Estimates, from a fitted model

# ML-estimated energy gap [electron-volts]; ML-estimated formation enthalpy [eV/at.]; ML-estimated elastic modulus E [GPa]
Cu1.85Zn0.66Cd0.44SnTe0.03S4.07: 1.4 -0.56 71
SrGd2PdO5 (P4/mbm): 2.6 -3.0 168
Yb0.7Tb0.3CuCa0.05O2: 3.1 -2.6 111
Ga0.68In0.32As0.2Sb0.8 (F-43m): 0.47 -0.21 74
Gd2Ce0.5Ti0.5ZnO6: 3.2 -3.3 173
C4H2BTe3 (P21/c): 1.8 0.22 18.9
Ba3Nb2O2(VO4)4: 2.7 -2.8 73
LiBiSe2 (C2/c): 0.16 -0.73 48.3
ZnCa2O4: 3.6 -2.4 136
Gd2(SSe4)3: 1.6 -0.63 34.0
FeMgMo3S8: 0.79 -1.0 109
Na3P0.3Sb0.7O4: 4.1 -2.1 95
Sm3AsO7: 4.8 -3.2 168
ReCr2S5 (I4/m): 0.66 -0.76 108
SiOsO: 1.5 -1.1 311
AlBa2ScTe5: 1.3 -1.5 44.3
La3Cr(ClO2)3: 2.3 -3.0 86
Ba3InSe3.2O0.8Cl: 2.9 -2.2 52
V2PtS5: 0.42 -0.8 73
Rb5SnP3: 1.1 -0.51 22.3
Ba2TeO5: 3.7 -2.4 111
CsNb3Se2O12: 3.5 -2.2 83
KScTe2: 1.7 -1.4 49.0
Pb0.1Ge0.9Se: 1.0 -0.30 41.8